Rough figures, taken from calculations and perturbed at random

m-HfO2, substitutional La on the Hf site and W substituting for Hf on neighbouring sites
functional: approximate HSE06
remark: some electrons of La_Hf–W_Hf(-4) may be the host's own
-2/-4 charge-state transition energy above the VBM: 5.94 eV